Output of a DFT surrogate for possibly hypothetical materials (not first-principles results):

Hf3Sn (Pm-3n, No. 223) | ML-r²SCAN | F_vib including zero-point energy at 100 K: 12 meV atom⁻¹
Ti10AlC2N6 (P4/nmm, No. 129) | ML-r²SCAN | F_vib including zero-point energy at 100 K: 72 meV atom⁻¹